Properties predicted by machine learning for materials that may not exist (not first-principles results)

1. C4H20N18O2 [No. 2]: ML-r2SCAN+rVV10 hole effective mass 11.6 mₑ
2. LiNdGe (lithium neodymium germanide) [No. 129]: ML-vdW-DF-cx E_form -0.72 eV per atom
3. Ba2ZrSe4 [P42/ncm], Ba vacancy, in the growth that favours it most: ML-r2SCAN+rVV10 with HSE06 band edges (remark: further charges may be stable) defect formation energy at mid-gap 1.51 eV
4. Ta2O5–WO3–Ga2O3–P2O5 glass (31.7 mol% Ta2O5, 41.3 mol% WO3, 17.5 mol% Ga2O3, 9.5 mol% P2O5): ML-r2SCAN+rVV10 (remark: a learned potential made the glass) formation energy -2.53 eV per atom